However they are worded, all statements below give machine-learned estimates of the named method's results, not calculations or measurements. Some random noise has been added.

Surrogate HSE06 | the 1NN complex of interstitial Ti with P at a site normally held by O in litharge-type SnO | pairing energy (isolated neutral defects minus neutral pair, positive if bound) | 0.90 eV
Next is Au(001) on W2B(101) (CuAl2 structure) with B at 0.85 monolayer coverage between them (remark: this method has passed no lab check, and failed one on pairs that react), where surrogate r2SCAN+rVV10 puts the relaxed interfacial work of separation at 2.7 J/m2.
Here the total binding energy (energy released on assembling the neutral cluster from isolated neutral defects) for the vacancy-dopant cluster Bi3NV in germanium is given by surrogate HSE06 as about 6.29 eV.
Note that the surrogate HSE06 binding energy (drop in energy from two distant neutral defects to one neutral pair) for the first-neighbour pair formed by Cl on the Se sublattice and the Co_i defect in zinc-blende ZnSe is 0.51 eV.
Going by surrogate HSE06, the attachment energy (one extra neutral interstitial joining a neutral cluster, positive if bound) for silicon containing the N interstitial attached to a monovacancy with two N substituted in its first shell should be 3.1 eV.
In this work, the neutral complex binding energy for a defect pair in SiGe, ordered as zinc blende (the real alloy is random) with substitutional Bi on the Ge site next to substitutional La on the Ge site at the surrogate HSE06 level is 1.12 eV.
This section concerns an overlayer of La(001) on B-ended aluminium diboride-type TiB2(0001) with B impurities at 5.3e14 cm⁻² at the buried interface (remark: not checked against measurements), whose relaxed separation work (lower of the values for leaving the impurity on the film or on the substrate) in surrogate r2SCAN is 3.3 J/m².
With the surrogate HSE06 functional, the pair binding energy (energy of the isolated neutral defects minus that of the neutral pair) for one P atom in place of a host Ge atom as a nearest neighbour of Bi on the O sublattice in quartz-type GeO2 works out to 2.13 eV.
For the film-substrate work of separation (including relaxation, with the impurity remaining on the surface where it is more stable) for Ni(111) on HfO2(001) (baddeleyite structure) with 11.4 O atoms per square nanometre between them (remark: this method failed a lab check: a work of adhesion's change between two substrates), the surrogate r2SCAN+rVV10 value is 0.7 J/m².
Next is a single Al interstitial immediately neighbouring Cl substituting for O in GeO2 (P42/mnm), where surrogate HSE06 puts the defect binding energy (pair and separate parts all uncharged, positive means bound) at about -1.3 eV.
We report the surrogate HSE06 binding energy (neutral pair relative to its separate neutral parts, positive if bound) for Cr at an interstitial site in the first coordination shell of a single As atom replacing N in cubic BN as about 0.67 eV.
The entry for the Sn(100)/B-ended ScB2(0001) (aluminium diboride structure) stack with 3.6 atoms/nm² of C between the layers (remark: not checked against measurements) records the surrogate r2SCAN work of separation after relaxation as 0.9 J/m2.
If you need the segregation energy (energy change on moving the dopant from inside the semiconductor to its most stable interface site) for substitutional Bi on the Si site at the interface between Pt2Si (ThH2 type) and Si(110) (remark: an idealized interface), surrogate r2SCAN gives -1.5 eV.
Surrogate r2SCAN minimum segregation energy (interface minus semiconductor interior, at the most favourable site) for a single Mo interstitial in the interfacial region of IrSi/SiGe(001) (remark: an idealized interface): -1.60 eV.
For Cu at an interstitial site at an interface site in the Na/Si(110) stack (remark: an idealized interface), we find the surrogate r2SCAN segregation energy per dopant atom to be -1.4 eV.
The surrogate r2SCAN value of the interfacial dopant segregation energy for Mg on a host lattice site at the interface that Si(111) forms with Sr (remark: an idealized interface) is -3.8 eV.
Evaluating the defect-pair binding energy (all species neutral, positive for attraction) for substitutional As on the O site as a nearest neighbour of the Cu interstitial in litharge-type SnO with surrogate HSE06 gives 1.3 eV.
Using surrogate r2SCAN, we find that the segregation energy for an interface between Au and Ge(001) containing an interstitial Hf atom (remark: an idealized interface) is -3.9 eV.
